{"formula": "As4 Ga1 In6 P3", "sg": "P321", "xc": "ML-r2SCAN", "maximum effective transverse piezoelectric stress constant of a clamped thin film [C/m²]": 0.061}
{"formula": "Cs2NpBr4Cl2", "sg": "I4/mmm", "xc": "ML-r2SCAN+rVV10 shifted to the HSE06 gap", "Abbe number": 27.1}
{"formula": "Li2RhIn", "sg": "F-43m", "xc": "ML-r2SCAN", "electronic DOS at the Fermi energy [per eV per atom]": 0.353}
{"formula": "NbPdCoIr", "sg": "Pmmm", "xc": "ML-r2SCAN", "shear wave velocity [km/s]": 3.06}
{"formula": "Mg6Ni2B", "sg": "Fm-3m", "xc": "ML-r2SCAN", "stiffness matrix element C44 [GPa]": 33.9}
{"formula": "Hf/AlGaN2(0001) interface", "xc": "ML-r2SCAN with HSE06 band edges", "remark": "this method failed a lab check", "p-type SBH [eV]": 2.77}
{"formula": "Li3 Np1 Rb9 S24 Sc11", "sg": "P2_12_12_1", "xc": "ML-r2SCAN+rVV10", "μ_0M [T]": 0.041}
{"formula": "MgPd8In4", "sg": "I4/mmm", "xc": "ML-r2SCAN", "ε″ (interband, 1.25 eV)": 15.9}
{"formula": "La4N2S3", "sg": "C2/m", "xc": "ML-r2SCAN+rVV10 and r2SCAN", "stabilisation energy of the hole polaron [meV]": 108}
{"formula": "Fm-3m RbF(100) on I4/mcm BaTe2(100)", "xc": "ML-r2SCAN+rVV10 with HSE06 band edges", "conduction band offset of RbF with respect to BaTe2 [eV]": 1.77}
{"formula": "Mg1 Rh2 Sc2", "sg": "P4/mbm", "xc": "ML-r2SCAN", "stiffness matrix element C12 [GPa]": 98}
{"formula": "La8 S3 Se4 Si1", "sg": "R-3m", "xc": "ML-r2SCAN+rVV10", "Fermi-surface rms average of v_F [×10⁵ m/s]": 5.10}
{"formula": "ZnAl2O4(100) (Fd-3m)/AgLaOS(001) (P4/nmm) stack", "xc": "ML-r2SCAN+rVV10 with HSE06 band edges", "conduction band offset of ZnAl2O4 with respect to AgLaOS [eV]": 0.86}
{"formula": "Mg6 O1 S5", "sg": "C2/m", "case": "at 300 kelvin", "xc": "ML-r2SCAN", "lattice thermal conductivity at a grain size of 100 nm [W/(m K)]": 3.93}
{"formula": "LaCuP2", "sg": "P4/nmm", "xc": "ML-r2SCAN+rVV10", "ε″ (interband, 3 eV)": 12.2}
{"formula": "Nb5 Ni1", "sg": "Cmmm", "xc": "ML-r2SCAN", "plasmonic quality factor −ε_1/ε_2 at 633 nm": 0.46}